# Approximate values from a learned model (not calculations)

Task: estimate the ML-r2SCAN+rVV10 result for the FeS(SH) bilayer (remark: this method failed a lab check).
Answer: ideal work of separation 0.486 J/m²

Q: What does ML-r2SCAN+rVV10 give for the CoAsS3 bilayer (remark: this method failed a lab check)?
A: The ideal work of separation is 0.347 J/m².

Task: estimate the ML-r2SCAN+rVV10 result for the Sb2SiTe4 bilayer (remark: this method failed a lab check).
Answer: ideal work of separation 0.329 J/m²

Task: estimate the ML-r2SCAN+rVV10 result for the NbNiTe3 bilayer (remark: this method failed a lab check).
Answer: ideal work of separation 0.359 J/m²

Task: estimate the ML-r2SCAN+rVV10 result for the BaSnF4 bilayer (remark: this method failed a lab check).
Answer: ideal work of separation 0.322 J/m²

Task: estimate the ML-r2SCAN+rVV10 result for the CdSe2 bilayer (remark: this method failed a lab check).
Answer: ideal work of separation 0.351 J/m²

Task: estimate the ML-r2SCAN+rVV10 result for the CoCl3 bilayer (remark: this method failed a lab check).
Answer: ideal work of separation 0.208 J/m²

Q: What does ML-r2SCAN+rVV10 give for the MoFeCl5 bilayer (remark: this method failed a lab check)?
A: The ideal work of separation is 0.205 J/m².

Task: estimate the ML-r2SCAN+rVV10 result for bilayer NiGaTe3 (remark: this method failed a lab check).
Answer: ideal work of separation 0.348 J/m²

Task: estimate the ML-r2SCAN+rVV10 result for the CrAsS4 bilayer (remark: this method failed a lab check).
Answer: ideal work of separation 0.263 J/m²

Q: What does ML-r2SCAN+rVV10 give for bilayer Sb2S2O (remark: this method failed a lab check)?
A: The ideal work of separation is 0.352 J/m².

Q: What does ML-r2SCAN+rVV10 give for the TaFe2Te2 bilayer (remark: this method failed a lab check)?
A: The ideal work of separation is 0.370 J/m².